film of amorphous Y$_{0.5}$Sm$_{0.5}$O$_{1.09}$N$_{0.27}$ on Si by ML-r2SCAN with hybrid band edges (remark: a learned potential made the glass; this method failed a lab check; 4f levels left out) => conduction-band edge of the insulator above that of the semiconductor 1.18 eV
NbGe$_{2}$ (0001) deposited on Li$_{3}$P (10$\bar{1}$0) by ML-r2SCAN+rVV10 (remark: this method failed a lab check) => work per unit area to separate the interface into two free surfaces 1.11 J/m^2
bismuth oxytelluride [Pnnm], O vacancy (V$_\text{O}$) diffusion, ion charge: -2, path: the easiest by ML-r2SCAN on a learned potential's paths => migration barrier 0.38 eV
Sb$_{3}$O$_{7}$F [Cmmm] by ML-r2SCAN meta-GGA => electron effective mass 0.244 mₑ
VN/amorphous HfSiO$_{4}$ interface by ML-r2SCAN meta-GGA (remark: a learned potential made the glass) => rigid work of separation 1.14 J/m^2
amorphous SiO2/HfO2 with an oxide layer of 50% Ge and 50% Nb by ML-r2SCAN meta-GGA (remark: a learned potential made the glass; this method failed a lab check; the HfO2 is largely crystalline) => threshold voltage shift ΔV$_{th}$ -0.155 V
Ti (0001) in contact with Nb$_{2}$O$_{5}$ (111) by ML-r2SCAN+rVV10 with HSE06 band edges => E$_{c}$ − E$_{F}$ at the interface 0.33 eV
bilayer Bi3Br8 by ML-r2SCAN+rVV10 (remark: this method failed a lab check) => energy per unit area required to separate the layers 0.214 J/m^2
ZrSi (010)/YScO$_{3}$ (100) by ML-r2SCAN+rVV10 with HSE06 band edges (remark: this method failed a lab check) => E$_{c}$ − E$_{F}$ at the interface 2.32 eV
LiMn3InS5 [I-4] by ML-r2SCAN+rVV10 => formation energy from the elements -1.09 eV per atom
Ge(TeO$_{3}$)$_{2}$ [P2$_{1}$/c], Cl$_\text{O}$ by ML-HSE06 hybrid DFT (remark: further charges may be stable) => (-1/0) defect level above the top of the valence band 4.11 eV
amorphous Zr$_{35}$Ni$_{65}$ by ML-r2SCAN meta-GGA (remark: a learned potential made the glass) => formation energy -0.35 eV per atom
Hg$_{2}$CdZnOS$_{3}$ [P1] by ML-r2SCAN+rVV10 => formation energy from the elements -0.62 eV per atom
cadmium diphosphide [Pna2$_{1}$], O$_\text{P}$, in the growth that favours it most by ML-r2SCAN with HSE06 band edges (remark: further charges may be stable) => defect formation energy with E$_{F}$ halfway between the VBM and CBM 2.25 eV
Zr$_{3}$V$_{3}$Sn$_{4}$C$_{2}$N$_{6}$ [P$\bar{3}$m1] by ML-r2SCAN meta-GGA => K$_{0}$ 131 GPa
amorphous Ge$_{29}$Sb$_{23}$Te$_{35}$S$_{13}$ by ML-r2SCAN+rVV10 (remark: a learned potential made the glass) => formation energy 0.01 eV per atom